formula  theory  remark  mean coordination number ⟨r⟩
amorphous Ti63Ca37 (at.%)  ML-DFT (r2SCAN)  a learned potential made the glass  12
amorphous Au36Fe32Co23B9 (at.%)  ML-DFT (r2SCAN)  a learned potential made the glass  11
amorphous Ge45Ga29Te26  ML-r2SCAN+rVV10  a learned potential made the glass  4
amorphous Ge39Te38Se23  ML-r2SCAN+rVV10  a learned potential made the glass  3
amorphous C46Si49H5 at 2.134 g/cm³  ML-r2SCAN+rVV10  a learned potential made the glass; the potential biases the coordination  4
amorphous Ti52Si43B5  ML-DFT (r2SCAN)  a learned potential made the glass  11
amorphous P13Sb87  ML-r2SCAN+rVV10  a learned potential made the glass  3
amorphous P8Se84Te8  ML-r2SCAN+rVV10  a learned potential made the glass  2
amorphous Ga22C44H34 (at.%, 1.798 g/cc)  ML-r2SCAN+rVV10  a learned potential made the glass; the potential biases the coordination  4
amorphous Nb22Hg19Ge59 (at.%)  ML-r2SCAN+rVV10  a learned potential made the glass  8
amorphous In83P7S10 (at.%)  ML-r2SCAN+rVV10  a learned potential made the glass  5
amorphous Ga15Te60Se25 (at.%)  ML-r2SCAN+rVV10  a learned potential made the glass  3
amorphous Ni14As7S79 (at.%)  ML-r2SCAN+rVV10  a learned potential made the glass  3
amorphous Na36Te64 (at.%)  ML-r2SCAN+rVV10  a learned potential made the glass  4
amorphous Ba30Ag25Ga23Se22 (at.%)  ML-r2SCAN+rVV10  a learned potential made the glass  7
amorphous In24Ge29S34Se13  ML-r2SCAN+rVV10  a learned potential made the glass  3